Read every value below as a machine-learned estimate of what the stated method would give, not as a calculation or measurement. Some random noise has been added.

The ML-predicted r2SCAN result for the work of adhesion (energy per area to part the interface into relaxed surfaces, leaving the impurity where the energy is lower) of Co(0001) in contact with Ti-ended PbTiO3(100) (tetragonal perovskite structure) across an interface containing an amount of Cr equivalent to 1/3 ML (remark: not checked against measurements) is 2.3 J/m².
For C at an interstitial site bound to the vacancy-centred Zn2V cluster in Ge (remark: all defects neutral), we find the ML-predicted HSE06 interstitial trapping energy to be 4.1 eV.
Using ML-predicted r2SCAN, we find that the minimum segregation energy (interface minus semiconductor interior, at the most favourable site) for Be on the Ge sublattice at the Ge(111) face beneath a layer of TiSi2 (remark: an idealized interface) is -1.6 eV.
With ML-predicted r2SCAN, the work of separation (relaxed, with the impurity staying on whichever surface gives the lower energy) for the Fe(110)/NiGe(011) (MnP structure) interface with O at 1/3 monolayer coverage (remark: not checked against measurements) is 1.0 J/m2.
The ML-predicted HSE06 interstitial detachment energy (cost of moving the added interstitial far from the cluster, all species neutral) for the Ru_i defect trapped by a vacant site bordered by four Te in substitutional positions in Ge is 1.1 eV.
For a vacant site bordered by two Te in substitutional positions in Si (Fd-3m) with an interstitial Nb atom attached, ML-predicted HSE06 gives the neutral-interstitial binding energy as 2.2 eV.
For a system consisting of one Ni atom in an interstitial position and a single S interstitial on neighbouring sites in In2O3 (remark: all defects neutral), the ML-predicted HSE06 binding energy is about 2.3 eV.
With exchange and correlation described by ML-predicted r2SCAN, the work of separation for the Rh(001)/A-type sesquioxide-type La2O3(0001) interface after the addition of 13.1 atoms/nm² of Cl (remark: not checked against measurements) is 1.1 J/m2.
For the relaxed separation work (lower of the values for leaving the impurity on the film or on the substrate) of the In(101)/aluminium diboride-type ScB2(10-11) interface with B at a coverage of 1.22 ML (remark: this method has passed no lab check, and failed one on pairs that react), ML-predicted r2SCAN+rVV10 yields about 1.4 J/m².
Property: relaxed separation work; system: an interface holding O at an areal density of 13.5 nm^-2 between Ni(001) and Pd-ended delafossite-type PdCoO2(0001) (remark: not checked against measurements); ML-predicted r2SCAN value: about 2.4 J/m2.
If you need the relaxed work of separation (cost per unit area of detaching the film, with the impurity on the more favourable face) for the W(110)-on-HfO2(001) (baddeleyite structure) interface carrying N at a coverage of 0.59 ML (remark: this method failed a lab check: a work of adhesion's change between two substrates), ML-predicted r2SCAN+rVV10 gives about 1.79 J/m².
Note on F at an interstitial site next to the Pt-on-Si substitution in SiGe, ordered as zinc blende (the real alloy is random): neutral complex binding energy with ML-predicted HSE06 is 0.99 eV.
The ML-predicted r2SCAN value of the relaxed film-substrate work of separation for Pt(001) in contact with monoclinic tungsten trioxide-type WO3(010) across an interface containing 7.2e14 atoms/cm² of Mn (remark: not checked against measurements) is 1.3 J/m².
